# Predictions of a model fitted to DFT for materials that may not exist

We ran ML-r2SCAN+rVV10 on amorphous 88.9HfO₂·7.2Ta₂O₅·3.9Al₂O₃ (remark: a learned potential made the glass) and found that its Young's modulus is 145 GPa. When amorphous Zr67Bi23Se10 oxide is calculated with ML-r2SCAN+rVV10 (remark: a learned potential made the glass), the Young's modulus is 97 GPa.